Values estimated by a neural network for materials that may not exist (not first-principles results):

Task: estimate the ML-r2SCAN+rVV10 result for a ThRh3(111) (Pm-3m)/HfS2(0001) (P-3m1) stack.
Answer: shortest distance across 2.33 Å

Task: estimate the ML-r2SCAN+rVV10 result for a GaP(100) (F-43m)/HfO2(010) (Pbca) stack.
Answer: shortest distance across 1.89 Å

Task: estimate the ML-r2SCAN+rVV10 result for a Bi2O2Te(101) (I4/mmm)/ZrO2(111) (Fm-3m) stack.
Answer: shortest distance across 2.61 Å

Q: What does ML-r2SCAN+rVV10 give for a TbZn(110) (Pm-3m)/CsPbCl3(100) (Pm-3m) stack?
A: The shortest distance across is 2.58 Å.

Task: estimate the ML-r2SCAN+rVV10 result for a Co2MnSi(110) (Fm-3m)/Zr2Si(101) (I4/mcm) stack.
Answer: shortest distance across 2.31 Å

Task: estimate the ML-r2SCAN+rVV10 result for an Ag(111) (Fm-3m)/Na2HgO2(001) (I4/mmm) stack.
Answer: shortest distance across 2.79 Å

Task: estimate the ML-r2SCAN+rVV10 result for Pm-3m ScAl3(110) on Fd-3m La2Zr2O7(110).
Answer: shortest distance across 1.89 Å

Task: estimate the ML-r2SCAN+rVV10 result for a Rb2S(110) (Fm-3m)/LaFeO3(100) (Pnma) stack.
Answer: shortest distance across 2.62 Å